Estimates, from a fitted model

For each compound: ML-estimated band gap E_g [eV]; ML-estimated heat of formation [eV/atom]; ML-estimated atomic volume [Å^3]; ML-estimated thermal conductivity [W/mK]; ML-estimated Young's modulus [GPa]
GaSe$_{0.65}$Te$_{0.35}$ is 1.78 -0.74 26 7.5 45
HgS$_3$ is 2.21 -0.11 24 1.16 31
FeCuSi$_4$O$_{10}$ is 3.15 -2.6 12.6 3.61 110
Ga0.08In0.92P is 1.46 -0.36 25 18.3 90
LaTaBr2N is 0.65 -1.6 23 2.30 64
Cs3Sb0.99As0.01 is 1.43 -0.53 48 0.487 14
Sr$_3$Al$_2$P$_4$ is 1.98 -1.1 25 2.39 80
Rb2Cd0.4Hg0.6I4 is 2.87 -1.2 45 0.346 12
Rb$_{0.95}$Cs$_{0.05}$AuBr$_4$ is 1.92 -0.9 34 0.414 13
CoSbSe is 0.41 -0.37 18.2 6.3 180
Aea2 K2Zn3(SnSe4)2 is 2.00 -0.8 29 0.94 32
Ce$_{0.04}$La$_{0.96}$H$_{2.9}$ is 1.76 -0.62 11.4 3.71 100
ordered K$_3$AgTe$_{0.5}$Se$_{1.5}$ is 2.33 -1.1 35 0.91 22
Cs$_{1.9}$Rb$_{0.1}$ZnGe$_3$S$_8$ is 3.30 -0.9 28 0.87 31
AgIn$_3$As$_2$Te$_2$ is 0.35 -0.28 30 1.79 51
CaV$_2$HfO$_8$ is 3.10 -3.0 13.2 3.79 120
Zn$_4$NaGa$_5$Se$_{12}$ is 2.45 -0.8 24 2.04 55
Ti$_{0.2}$W$_{0.8}$S$_2$ is 1.19 -0.9 18.0 16.8 100
Sb0.3Bi0.7SeI is 1.35 -0.34 32 0.60 28
Sr$_2$Ni$_{0.3}$Zn$_{0.7}$TeO$_6$ is 3.97 -2.3 12.6 1.91 130
K$_2$CdGeS$_4$ is 3.26 -1.0 25 1.15 34
Rb2VI3O11 is 2.68 -1.1 17.0 0.80 38
CrAsS$_3$ is 1.12 -0.54 19.3 2.12 63
Na$_{0.9}$Cu$_{0.1}$In$_5$S$_8$ is 2.06 -0.8 23 2.01 57
Al$_5$Se$_8$ (C2/m, monoclinic) is 2.86 -1.1 23 2.40 59
K$_2$NiPb$_3$Se$_8$ is 0.90 -0.54 28 0.55 30
AgAl$_{0.98}$Ga$_{0.02}$Se$_2$ is 2.60 -0.73 24 0.73 49
ScV$_{1.99}$P$_{0.01}$O$_4$ (Fd$\bar{3}$m, cubic) is 0.98 -3.0 10.8 7.1 180
Ti$_{0.26}$Mg$_{0.74}$N is 2.61 -1.2 11.6 7.7 190
Pr$_2$Ru$_{0.6}$Ge$_{1.4}$O$_7$ is 2.02 -2.8 13.4 2.61 140
AgAsSe$_3$ is 1.35 -0.10 24 0.59 31
Ba$_5$Zn(Ga$_2$O$_5$)$_3$ is 4.35 -2.6 15.6 2.47 100